Estimates from a network trained on simulations for known or invented materials (not simulated directly).

cubic MnAs8PdRu2 (P-43n, no. 218) was studied in ML-r2SCAN meta-GGA, where its plasma frequency equals 1.84 eV.
Within ML-r2SCAN meta-GGA, Y2PdGa2 (C2/m) is found to have a plasma frequency of 2.81 eV.
Within ML-r2SCAN meta-GGA, cubic Y12Fe6Ga (Im-3, no. 204) is found to have a plasma frequency of 1.60 eV.
Within ML-r2SCAN, from the Fermi surface, Li2TeMoRh2 (C2/m) is found to have a mean plasma frequency of 2.71 eV.
monoclinic Sn5Au2 (C2/c, no. 15) was studied in ML-r2SCAN meta-GGA, where its plasma frequency equals 4.62 eV.
orthorhombic Zr5RuRh4 (Amm2, no. 38) was studied in ML-r2SCAN meta-GGA, where its plasma frequency equals 4.10 eV.
Within ML-r2SCAN+rVV10, monoclinic BaBiAs (C2/m, no. 12) is found to have a plasma frequency of 2.45 eV.
HfTiNb14 (Cmmm) was studied in ML-r2SCAN meta-GGA, where its plasma frequency equals 5.95 eV.
Within ML-r2SCAN meta-GGA, tetragonal BaRhAuSi (P4/nmm, no. 129) is found to have a plasma frequency of 3.79 eV.
Within ML-r2SCAN meta-GGA, In2Ta3HSe6 (P63/mcm) is found to have a plasma frequency of 2.18 eV.
Within ML-r2SCAN meta-GGA, tetragonal Na2Ba2In (P4/mbm, no. 127) is found to have a plasma frequency of 2.16 eV.
Within ML-r2SCAN+rVV10, tetragonal Ba2Ir2PtSi (P4mm, no. 99) is found to have a plasma frequency of 2.03 eV.